Neural-network predictions for known or invented materials (not first-principles results)

[ML-r2SCAN+rVV10] La₂URh₂ (P4/mbm), (001) surface plane: work function φ = 2.71 eV
[ML-r2SCAN+rVV10] Ba₄LaSn₂Sb₃ (I4/m), (101) surface plane: work function φ = 2.92 eV
[ML-RPBE] ZrNb₂Mo (P4/mmm), (113) surface plane: work function φ = 3.61 eV
[ML-r²SCAN] La3IrSc (C2/m), (201) surface: work function φ = 2.73 eV
[ML-r²SCAN] Ba₂CaRuO₆ (I4/m), (101) surface plane: work function φ = 2.50 eV
[ML-r²SCAN] BaThPt₄ (F4̄3m), (331) surface plane: work function φ = 2.89 eV
[ML-r²SCAN] InHf₄N₃ (P6₃/mmc), (0001) surface plane: work function φ = 4.36 eV
[ML-r²SCAN] PrCu₂Si₂ (I4/mmm), (001) surface plane: work function φ = 2.57 eV